Rough figures, taken from calculations and perturbed at random.

We report the approximate HSE06 transition level (5+/3+) above E_v for N on O's site next to Zr on Sc's site in cubic Sc2O3 (Ia-3) (remark: N_O–Zr_Sc(+5) has rearranged away from the named sites; N_O–Zr_Sc(+5) may not be converged) as 1.09 eV.
For C on O's site next to Sn on Si's site in α-quartz SiO2 (P3221) (remark: C_O–Sn_Si(-2) has rearranged away from the named sites), approximate HSE06 gives the double acceptor level (-/2-) above E_v as about 5.41 eV.
[approximate r2SCAN] The acceptor level (0/-) above E_v for the S–F complex (S_C–F_i) in 4H-silicon carbide is 2.51 eV.
[approximate PBE0] The transition level (3+/+) above E_v for the In–Ga complex (In_Ga–Ga_i) in monoclinic gallium oxide is about 3.87 eV.
Modelling the N–vacancy complex (N_O–V_La) in rhombohedral lanthanum aluminate (R-3c) with approximate r2SCAN, one finds that the transition level (+/3-) above E_v is about 0.9 eV.
Note on the Al–Al complex (Al_Mg–Al_Mg) in periclase (magnesium oxide) (remark: at or just beyond a band edge in HSE06): transition level (2+/0) above E_v with approximate r2SCAN is about 5.70 eV.
